Crystal & Functional & Remark & Hole barrier from the first layer into the second [eV] \\
\hline
ZnS$_{0.3125}$Se$_{0.5}$Te$_{0.1875}$–AlN heterointerface, pseudomorphic on Ge(110) & ML-HSE06 + SOC & this method failed a lab check & 1.09 \\